Estimates from a network trained on simulations for known or invented materials:

Ba₃ZnPdO₆ [R3̄c], temperature: 300 K by ML-DFT-r2SCAN => κL (isotopically pure) 2.57 W/mK
Sc₁₅GaSi₃₂ [Cm] by ML-DFT-r2SCAN => shear modulus μ 71 GPa
Ba₂Ca₄Ti₄Pt₃O₂₀ [R3̄] by ML-DFT-r2SCAN => electron band mass 0.99 m₀
Li₂CO₃ (001)–Ti (0001) interface by ML-r2SCAN+rVV10 (remark: this method failed a lab check) => reversible work per unit area to separate the interface into two free surfaces 1.13 J/m^2
Ti₆TlBi [Amm2] by ML-DFT-r2SCAN => shear modulus μ 46.8 GPa
Ag2SnTe2S [Cmc21], Bi on Te's site by ML-r2SCAN+rVV10 with HSE06 band edges (remark: further charges may be stable) => transition level ε(−/0) measured from the VBM 0.29 eV
Ga₃MgAlSe₇ [P6₃], temperature: 300 K by ML-r2SCAN+rVV10 => κL (isotopically pure) 3.4 W/mK
interface of β-Al₁.₂₅In₀.₂₅Ga₀.₅O₃ with β-In₀.₂₅Ga₁.₇₅O₃, (001) orientation, at the in-plane lattice constant of β-Al₀.₅In₀.₂₅Ga₁.₂₅O₃ by an ML model of a dielectric-dependent hybrid with spin–orbit coupling (remark: this method failed a lab check) => electron barrier from β-Al₁.₂₅In₀.₂₅Ga₀.₅O₃ into β-In₀.₂₅Ga₁.₇₅O₃ -0.80 eV
Ge(SO₃)₂ [P2₁/c], Ga substitutional on Ge by ML-DFT-HSE06 (remark: further charges may be stable) => transition level ε(−/0) measured from the VBM 1.47 eV
Y₅VGe₆ [R3̄m], (101̄1) face by ML-RPBE => adsorption energy of atomic nitrogen at the GGA-RPBE level -0.93 eV
LaSiNPH [Pca2₁], temperature: 300 by ML-DFT-r2SCAN => average LTC at room temperature excluding isotope scattering, from r2SCAN Boltzmann transport calculations 10.7 W/mK
Pd₂O(PO₄) [Pnnm] by ML-DFT-HSE06 => estimated band gap 0.54 eV
K₆HBr₅ [C2/m], temperature: 300 by ML-r2SCAN+rVV10 => average LTC at room temperature excluding isotope scattering, from r2SCAN Boltzmann transport calculations 0.96 W/mK
CsRbHgBr₄ [P2₁/m] by ML-r2SCAN+rVV10 => ΔHf -1.41 eV per atom
a-Ge₀.₃₅Se₀.₃₂Sb₀.₁₇Si₀.₁₆ by an ML model of a learned potential => mass density 4.52 g/cm^3
InSbTe₄ [P1̄] by ML-HSE06+D3 => estimated band gap 0.47 eV
N₆Te₂F₁₂ [P2₁/c], (001) face by ML-DFT-r2SCAN => surface energy 0.05 J/m^2
Rb₂Te (rubidium telluride) [Fm3̄m], (110) face, from the bulk band edges by ML-DFT-HSE06 => valence band maximum below the vacuum level 4.30 eV
NbGe₂Rh₆ [C2/m] by ML-DFT-r2SCAN => estimated band gap 0.00 eV
ErB₃O₆ [Cm] by ML-DFT-HSE06 (remark: 4f levels left out) => estimated band gap 7.07 eV
WO(P₂O₇) [C2/m], Li in an interstitial position by ML-r2SCAN+rVV10 with HSE06 band edges (remark: further charges may be stable) => transition level ε(0/+) measured from the VBM 2.72 eV
Li in Ru at 600 K by ML-DFT-r2SCAN => free energy of grain boundary segregation -0.51 eV
interface of GaAs with In₀.₁₈₇₅Al₀.₈₁₂₅P, (001) orientation, at the in-plane lattice constant of GaP by ML-HSE06 with spin–orbit coupling (remark: this method failed a lab check) => hole barrier from GaAs into In₀.₁₈₇₅Al₀.₈₁₂₅P 1.10 eV
Sr₄Ca₄Si₃Ge₅O₂₄ [P1], (011̄) face by ML-DFT-r2SCAN => surface energy 1.04 J/m^2